Surrogate-model predictions

Q: What does estimated DFT-HSE06 give for the scandium-tantalum pair (Sc_{Hf}–Ta_{Hf}) in monoclinic HfO2 (space group P21/c, no. 14)?
A: The binding energy (> 0 is attractive) for (Sc_{Hf}-Ta_{Hf})⁺ formed from Sc_{Hf}⁰ + Ta_{Hf}⁺ is 0.07 eV.